Machine-learning estimates, not calculations

Pb(111)/Y-terminated YB₂(0001) interface
functional: surrogate r²SCAN+rVV10
remark: this method has passed no lab check, and failed one on pairs that react
interface separation energy: 1.77 J m⁻²

tetragonal GeO₂(110) with a tetragonal AgAlS₂(110) overlayer
functional: surrogate r²SCAN+rVV10
work of separation per unit area: 0.68 J m⁻²

P4/mbm V3B2(201) on Fm-3m YP(100)
functional: surrogate r²SCAN+rVV10
work of separation per unit area: 2.2 J m⁻²

orthorhombic Zr₂Se(100) with a cubic TmMg(110) overlayer
functional: surrogate r²SCAN+rVV10
work of separation per unit area: 1.96 J m⁻²

tetragonal Pt₂Si(101) with a B2 PrCd(110) overlayer
functional: surrogate r²SCAN+rVV10
work of separation per unit area: 2.91 J m⁻²

TiSi₂(001) [Cmcm] with an inverse perovskite Ti₃AlN(110) overlayer
functional: surrogate r²SCAN+rVV10
work of separation per unit area: 4.11 J m⁻²

Ibam SiSe2(010) on Pm-3m Mg3NF3(100)
functional: surrogate r²SCAN+rVV10
work of separation per unit area: 0.34 J m⁻²

tetragonal Nb₅Si₃(101) with a 3C-Ag(111) overlayer
functional: surrogate r²SCAN+rVV10
work of separation per unit area: 2.45 J m⁻²

cubic TiN(100) with a CsCl-type VTc(100) overlayer
functional: surrogate r²SCAN+rVV10
work of separation per unit area: 5.33 J m⁻²

cubic NaF(100) with a hexagonal MoTe₂(0001) overlayer
functional: surrogate r²SCAN+rVV10
work of separation per unit area: 0.25 J m⁻²

orthorhombic Zn₂SnO₄(001) [spinel (100)] with an anti-ThCr2Si2-type Gd₂BiO₂(001) overlayer
functional: surrogate r²SCAN+rVV10
remark: this method failed a lab check: work of separation
work of separation per unit area: 2.76 J m⁻²

Rh(001)/C-terminated W₂C(110) interface
functional: surrogate r²SCAN+rVV10
remark: this method has passed no lab check, and failed one on pairs that react
interface separation energy: 4.32 J m⁻²

monoclinic LuNbO₄(110) with a TiSi₂(111) [Fddd] overlayer
functional: surrogate r²SCAN+rVV10
remark: this method failed a lab check: work of separation
work of separation per unit area: 0.9 J m⁻²

α-Ti₂Se(100) with an AlB2-type YbSi₂(11-21) overlayer
functional: surrogate r²SCAN+rVV10
work of separation per unit area: 2.95 J m⁻²

orthorhombic RuSb₂(101) with a hexagonal InGaO₃(10-12) overlayer
functional: surrogate r²SCAN+rVV10
work of separation per unit area: 1.42 J m⁻²

face-centered cubic Pt(100) with a face-centered cubic Ac(111) overlayer
functional: surrogate r²SCAN+rVV10
work of separation per unit area: 4.55 J m⁻²